Machine-learning estimates, not calculations

Formula	Theory	Remark	Interfacial work of separation [J/m²]
cubic YIr2(100)/CsCl-type NdCd(100) junction	ML-estimated r2SCAN+rVV10	-	4.05
rhombohedral MoB2(10-14)/cubic ScAl3(110) junction	ML-estimated r2SCAN+rVV10	-	3.52
antifluorite Na2O(110)/hexagonal MoS2(0001) junction	ML-estimated r2SCAN+rVV10	-	0.42
Pnma PtSi(011) on P42/mnm TaO2(110)	ML-estimated r2SCAN+rVV10	-	1.62
orthorhombic Ir3Si4(100)/orthorhombic CaAg(111) junction	ML-estimated r2SCAN+rVV10	-	2.38
hexagonal WN(0001)/marcasite-type CuSe2(010) junction	ML-estimated r2SCAN+rVV10	-	3
cubic Mo3Ga(111)/orthorhombic HfTe5(010) junction	ML-estimated r2SCAN+rVV10	-	1.9
cubic CoSi2(110)/monoclinic LuNbO4(010) junction	ML-estimated r2SCAN+rVV10	this method failed a lab check: work of separation	0.67
orthorhombic CaTiO3(100)/orthorhombic perovskite NaMgF3(001) junction	ML-estimated r2SCAN+rVV10	-	1.9
film of Tl(0001) on bixbyite-structured In2O3(110)	ML-estimated r2SCAN+rVV10	this method failed a lab check: a work of adhesion's change between two substrates	1.01
tetragonal CuAu(101)/tetragonal NiF2(101) junction	ML-estimated r2SCAN+rVV10	this method failed a lab check: work of separation	1.03
orthorhombic HfSi(001)/orthorhombic VB(111) junction	ML-estimated r2SCAN+rVV10	-	3.3